Surrogate-model predictions

| compound | symmetry | system | functional | result |
|---|---|---|---|---|
| GaN | - | (La_{Ga} + Nᵢ) complex | ML-HSE06 | pair binding energy for La_{Ga}[+] + Nᵢ[2+] → (La_{Ga}-Nᵢ)[3+] (positive means attraction) 0.42 eV |
| monoclinic HfO₂ | P2₁/c, #14 | (Beᵢ + Oᵢ) complex | ML-predicted HSE06 | pair binding energy for Beᵢ[2+] + Oᵢ[0] → (Beᵢ-Oᵢ)[2+] (positive means attraction) 0.2 eV |